# Neural-network predictions for materials that may not exist (not simulated directly)

| Compound | Functional | Remark | Static dielectric constant |
|---|---|---|---|
| (GeO2)0.54(TiO2)0.35(SrO)0.11 glass | ML-DFT-r2SCAN | a learned potential made the glass | 11.7 |